Surrogate-model predictions (not calculations):

Calculations on Ni₇AlP (Pmmm) with ML-r²SCAN yield a plasma frequency of 2.58 eV.

With ML-r2SCAN+U, we obtain for K₂Ni₃F₈ (C2/m) a G-modulus of 18.2 GPa.